- VCr2Ag9 in P4/mmm: ML-r2SCAN bulk modulus of elasticity 100 GPa
- KRaPO4 in Pnma: ML-r2SCAN density of states effective mass of holes 7.6 mₑ